# A fitted model's guesses

Calculations on BaSr3Co4B4O16 [P-43m] with ML-r2SCAN+U and HSE06 yield a largest clamped film e31f of 0.60 C/m².